Values estimated by a neural network for materials that may not exist (not calculations):

formula  theory  remark  result
Zn₀.₃₇₅Cd₀.₆₂₅Se–MgSe heterointerface, pseudomorphic on Zn₀.₆₂₅Cd₀.₃₇₅Se(001)  ML-HSE06 + spin-orbit coupling  this method failed a lab check  conduction band step from Zn₀.₃₇₅Cd₀.₆₂₅Se to MgSe 1.03 eV
In₀.₁₈₇₅Ga₀.₈₁₂₅Sb–GaAs₀.₉₃₇₅P₀.₀₆₂₅ heterointerface, pseudomorphic on GaAs(001)  ML-HSE06 + spin-orbit coupling  this method failed a lab check  conduction band step from In₀.₁₈₇₅Ga₀.₈₁₂₅Sb to GaAs₀.₉₃₇₅P₀.₀₆₂₅ -0.01 eV
In₀.₂₅Ga₀.₇₅As₀.₈₁₂₅Sb₀.₁₈₇₅–GaAs₀.₁₈₇₅Sb₀.₈₁₂₅ heterointerface, pseudomorphic on GaSb(001)  ML-HSE06 + spin-orbit coupling  this method failed a lab check  conduction band step from In₀.₂₅Ga₀.₇₅As₀.₈₁₂₅Sb₀.₁₈₇₅ to GaAs₀.₁₈₇₅Sb₀.₈₁₂₅ 0.49 eV
In₀.₃₁₂₅Al₀.₆₈₇₅As–Al₀.₂₅Ga₀.₇₅As₀.₉₃₇₅Sb₀.₀₆₂₅ heterointerface, pseudomorphic on InP(001)  ML-HSE06 + spin-orbit coupling  this method failed a lab check  conduction band step from In₀.₃₁₂₅Al₀.₆₈₇₅As to Al₀.₂₅Ga₀.₇₅As₀.₉₃₇₅Sb₀.₀₆₂₅ -0.36 eV
In₀.₈₇₅Al₀.₁₂₅Sb₀.₅₆₂₅P₀.₄₃₇₅–In₀.₅Al₀.₅As₀.₁₂₅P₀.₈₇₅ heterointerface, pseudomorphic on GaAs(001)  ML-HSE06 + spin-orbit coupling  this method failed a lab check  conduction band step from In₀.₈₇₅Al₀.₁₂₅Sb₀.₅₆₂₅P₀.₄₃₇₅ to In₀.₅Al₀.₅As₀.₁₂₅P₀.₈₇₅ 0.33 eV
In₀.₀₆₂₅Al₀.₉₃₇₅Sb–In₀.₄₃₇₅Al₀.₄₃₇₅Ga₀.₁₂₅As₀.₃₁₂₅P₀.₆₈₇₅ heterointerface, pseudomorphic on GaSb(001)  ML-HSE06 + spin-orbit coupling  this method failed a lab check  conduction band step from In₀.₀₆₂₅Al₀.₉₃₇₅Sb to In₀.₄₃₇₅Al₀.₄₃₇₅Ga₀.₁₂₅As₀.₃₁₂₅P₀.₆₈₇₅ -0.66 eV
In0.6875Al0.25Ga0.0625As/In0.125Al0.625Ga0.25Sb on In0.75Al0.25As(001)  ML-HSE06 + spin-orbit coupling  this method failed a lab check  conduction band step from In₀.₆₈₇₅Al₀.₂₅Ga₀.₀₆₂₅As to In₀.₁₂₅Al₀.₆₂₅Ga₀.₂₅Sb 0.89 eV
In₀.₇₅Ga₀.₂₅As–In₀.₆₂₅Ga₀.₃₇₅As₀.₈₁₂₅P₀.₁₈₇₅ heterointerface, pseudomorphic on InP(001)  ML-HSE06 + spin-orbit coupling  this method failed a lab check  conduction band step from In₀.₇₅Ga₀.₂₅As to In₀.₆₂₅Ga₀.₃₇₅As₀.₈₁₂₅P₀.₁₈₇₅ 0.14 eV